Rough figures, taken from calculations and perturbed at random

Mobile interstitial Al with charge +1 in SiO2 (P3221) (α-quartz) was studied in approximate r2SCAN, where its migration barrier (along [0 0 1]) equals 1.07 eV.
A S atom occupying a N site beside a S_N substitution in 2H-AlN was studied in approximate HSE06, where its energy lowering upon pairing, S_N(0) + S_N(+1) → S_N–S_N(+1) equals -0.35 eV.
Within approximate HSE06, F at a site normally held by O in the first coordination shell of the H interstitial in zircon, ZrSiO4 is found to have an energy of the -1/-2 transition below the conduction band bottom of 0.08 eV.
Within approximate r2SCAN, the 0 state of the interstitial Mn atom in HfO2 (polar orthorhombic, unpaired electrons: 1) (remark: If the spin changes on the way, to 3 unpaired electrons, the barrier in r2SCAN could be as low as 1.61 eV; If the spin changes on the way, to 3 unpaired electrons, the barrier in HSE06 could be as low as 1.47 eV) is found to have a migration barrier (along [0 0 1]) of 2.24 eV.
The O vacancy beside Cl on the O site in monoclinic ZrO2 was studied in approximate HSE06, where its +1/0 thermodynamic level below the CBM equals -0.07 eV.
Within approximate HSE06, substitutional Y on the Al sublattice beside a C_Al substitution in α-Al2O3 (remark: the host may rearrange around C_Al–Y_Al(+3)) is found to have a ε(+3/+2) referenced to the valence band edge of 0.04 eV.
Li migration by the interstitial mechanism in MoS2 (P63/mmc) (bulk 2H, charge +1) was studied in approximate r2SCAN, where its long-range migration barrier (within the (0 0 1) plane) equals 0.57 eV.
Within approximate HSE06, a single C atom replacing O in the first coordination shell of the In-on-Ga substitution in β-Ga2O3 (remark: the host may rearrange around C_O–In_Ga(+2); the host may rearrange around C_O(+2)) is found to have a binding energy (positive if they attract) (C_O(+2) + In_Ga(0) → C_O–In_Ga(+2)) of 0.22 eV.
P on the Si sublattice directly beside the V_C defect in beta-SiC was studied in approximate HSE06, where its charge-neutral pair binding energy equals 1.35 eV.
Within approximate HSE06, the 1NN complex of N at a site normally held by O with Ga occupying one Hf site in HfZrO4 (Pc) (an ordered alloy) (remark: Ga_Hf–N_O(+6) may not be converged; the host may rearrange around Ga_Hf(+1); the host may rearrange around N_O(+5); N_O(+5) may not be converged) is found to have a binding energy (positive if they attract) (Ga_Hf(+1) + N_O(+5) → Ga_Hf–N_O(+6)) of 2.14 eV.
F interstitial [-1] in Si (Fd-3m) (diamond-cubic) was studied in approximate HSE06, where its kinetic barrier to long-range diffusion (in all three dimensions) equals 0.37 eV.
Within approximate HSE06, a nearest-neighbor pair of Si in place of one Ge atom and Al substituting for Ge in quartz-type GeO2 is found to have a complex binding energy with E_F at the conduction band's bottom of 0.04 eV.
A Ga_Zn substitution next to a V_Zn vacancy in InGaZnO4 (P2/m) (an ordered alloy) was studied in approximate HSE06, where its binding energy of the pair in charge state -1 equals 0.68 eV.
Within approximate HSE06, the As_C-B_C pair in C (Fd-3m) is found to have a binding energy (positive if they attract) (between neutral defects) of 5.77 eV.
Within approximate HSE06, C on N's site next to S on N's site in wurtzite GaN is found to have a transition level above valence band (+1/0) of 0.88 eV.
A single B vacancy with substitutional C on the N site as its nearest neighbour in cubic BN was studied in approximate HSE06 (remark: C_N–v_B(+1) can rearrange into a lower defect; C_N–v_B can rearrange into a lower defect), where its ε(+1/0) − E_V equals 0.53 eV.
Within approximate r2SCAN, the 0 state of the Ar interstitial in GaP (F-43m) (zinc-blende) is found to have a migration barrier (in all three dimensions) of 0.92 eV.
Si on La's site next to Zr on La's site in hexagonal La2O3 (P-3m1) was studied in approximate HSE06, where its association energy for Si_La(+1) + Zr_La(+1) → Si_La–Zr_La(+2) equals 0.34 eV.
Within approximate HSE06, C on Si's site next to Mg on Si's site in β-Si3N4 (remark: the host may rearrange around C_Si–Mg_Si(+1)) is found to have a distance of the +1/0 level below the conduction band of 5.04 eV.
The V_As-V_B pair in zinc-blende BAs was studied in approximate HSE06 (remark: v_As–v_B can rearrange into a lower defect; v_As(-1) can rearrange into a lower defect), where its binding energy for v_As(-1) + v_B(-2) → v_As–v_B(-3) equals 1.75 eV.